ML-r²SCAN gives the InAlP₂(001)–yttrium monosulfide interface an interfacial energy of 0.03 J/m2.
ML-r²SCAN gives V3B2 on Ga2AsSb(001) an interfacial energy of 1.50 J/m2.
ML-r2SCAN+rVV10 with HSE06 band edges predicts that the Fm3̄m platinum(111)/F4̄3m cadmium sulfide (110) contact (remark: this method failed a lab check) has an n-type Schottky barrier height of 0.21 eV.
ML-HSE06 + spin-orbit coupling predicts that Hg0.4375Cd0.5625S/Hg0.5Zn0.3125Cd0.0625Mg0.125S on GaAs(110) (remark: this method failed a lab check) has a valence band offset (Hg₀.₄₃₇₅Cd₀.₅₆₂₅S relative to Hg₀.₅Zn₀.₃₁₂₅Cd₀.₀₆₂₅Mg₀.₁₂₅S) of 0.18 eV.
ML-r2SCAN+rVV10 gives the (1 1 0) surface of tetragonal Ca₄LaAsSe₄ [I4/m, no. 87] an E_surf of 0.71 J/m2.
ML-r²SCAN predicts that orthorhombic CaAsS [Pnma, no. 62] has a mean κ_lat at 300 K with no phonon–isotope scattering (r2SCAN phonon BTE) of 3.7 W/mK.
ML-r2SCAN+rVV10 gives lithium phosphate (110) (lithiophosphate structure) with a palladium(001) overlayer (remark: this method failed a lab check) a work of separation of 0.67 J/m2.
ML-HSE06 on a learned potential's paths gives Sr interstitial migration in orthorhombic Sr₂Mn₂OSe₂F₂ [Pmm2, no. 25] (ion charge: 2, path: the easiest) a diffusion energy barrier of 0.79 eV.